crystal	method	remark	density ρ [g/cm3]
glassy Ge0.06Se0.63S0.31	ML-r2SCAN+rVV10	a learned potential made the glass	3.54
amorphous B72Al21Si7 oxide	ML-r2SCAN+rVV10	a learned potential made the glass	2.06
amorphous Ti55Ni31Zr14 oxide	ML-r2SCAN+rVV10	a learned potential made the glass	4.60
glassy Hf0.68Ta0.17Zr0.15O2.08	ML-r2SCAN+rVV10	a learned potential made the glass	8.69
glassy Co0.5B0.34C0.16	ML-r2SCAN	a learned potential made the glass	7.22
glassy lanthanum yttrium oxynitride (Y/(La+Y) = 0.34, N/(N+O) = 0.36)	ML-r2SCAN+rVV10	a learned potential made the glass	5.74
glassy Sn0.04Te0.41Se0.55	ML-r2SCAN+rVV10	a learned potential made the glass	5.08
amorphous Si41Zr32Sc27 oxide	ML-r2SCAN+rVV10	a learned potential made the glass	3.72
glassy Ta0.56Si0.36Hf0.08O2.28	ML-r2SCAN+rVV10	a learned potential made the glass	5.72
glassy Y0.34Ti0.13S0.53	ML-r2SCAN+rVV10	a learned potential made the glass	4.34
melt-quenched amorphous Co0.43Fe0.39B0.18	ML-r2SCAN	a learned potential made the glass	7.91
glassy Al0.14Te0.07S0.79	ML-r2SCAN+rVV10	a learned potential made the glass	2.49
amorphous B55Al27Si14P4 oxide	ML-r2SCAN+rVV10	a learned potential made the glass	2.15
glassy Ge0.38Sb0.21Se0.28S0.13	ML-r2SCAN+rVV10	a learned potential made the glass	4.85
glassy Co0.06Al0.04B0.82P0.08	ML-r2SCAN	a learned potential made the glass	4.60
glassy Ni0.51Mg0.15Ti0.1N0.24	ML-r2SCAN	a learned potential made the glass	6.00